crystal, symmetry, theory, density of states at the Fermi energy [per eV per atom]
Mg12Sn4Bi2As6Au3, C2, ML-r2SCAN+rVV10, 0.147